Output of a DFT surrogate for known or invented materials (not first-principles results)

ML-r²SCAN with HSE06 band edges predicts that a copper vacancy (VCu) in CdCu2HgSbAuS5 [I-4] (optimal growth conditions for forming the defect) (remark: further charges may be stable) has a defect formation energy at mid-gap of 0.43 eV. ML-r²SCAN+rVV10 predicts that Fm-3m Co2MnSi(110) on Fm-3m VN(100) (remark: this method failed a lab check) has a work per unit area to separate the interface into two free surfaces of 2.45 J/m². ML-DFT-r2SCAN gives one germanium and one zirconium atom with their lattice sites swapped in AlZr5La2Ge4 [I4/mcm] (charge: 0) a ΔE for site exchange of a nearby atom pair of 2.60 eV. ML-DFT-r2SCAN gives Th5Sb3 [P4/mmm] a bulk resistivity at room temperature of 25.6 micro-ohm cm.